## Ir1 Ti2 Zr3 (Cmmm)
ML-r²SCAN results
estimated band gap: 0.00 eV

## amorphous Hf61Si31Sc8 oxide
ML-r2SCAN+rVV10 results
remark: a learned potential made the glass
formation energy: -3.47 eV/atom

## Cs1 F4 Fe1 (Pmma)
ML-r2SCAN+U and HSE06 results
electronic permittivity: 2.38

## Ca8In3Si21Pd8 (R-3)
ML-r²SCAN results
phonon-limited resistivity at 300 K: 76 μΩ cm

## GaTaO4 (Cmmm)
ML-r²SCAN results
mean electron mass: 0.60 m_e

## a-ZrO2–Ir3Ag interface
ML-r²SCAN results
remark: a learned potential made the glass
unrelaxed work of separation: 1.18 J/m²

## In0.3125Al0.1875Ga0.5As0.625P0.375/In0.5Al0.5As0.75Sb0.25 on InP(001)
ML-HSE06 with spin–orbit coupling results
remark: this method failed a lab check
hole barrier from the first layer into the second: -0.21 eV

## Mg1 O6 Ti1 Tl2 (R3)
ML-r²SCAN results
static permittivity: 25.5

## P-6m2 WN(10-10) on I41/a SrWO4(001)
ML-r2SCAN+rVV10 with HSE06 band edges results
remark: this method failed a lab check
electron barrier: 1.85 eV

## melt-quenched amorphous Al26.4B13.6O60
ML-r²SCAN results
remark: a learned potential made the glass
static dielectric constant: 6.79

## Am1 Cu6 O12 Sr2 (R-3)
ML-r²SCAN results
estimated band gap: 0.00 eV

## melt-quenched amorphous germanium-arsenic-antimony-selenium (16 at.% Ge, 9 at.% As, 16 at.% Sb and 59 at.% Se)
an ML model of a learned potential results
density: 4.54 g/cm³

## Cu2 Ga1 Ni3 (Cmmm)
ML-r²SCAN results
plasma frequency: 5.00 eV

## Fm-3m Al(100)/I4_1/amd YVO4(110)
ML-r2SCAN+rVV10 results
remark: this method failed a lab check
work of separation: 1.00 J/m²

## 1L-SnS/Pb(110) interface
ML-r2SCAN+rVV10 results
unrelaxed work of separation: 0.48 J/m²

## C1 Se15 V16 (Fmm2)
ML-r2SCANh results
estimated band gap: 1.46 eV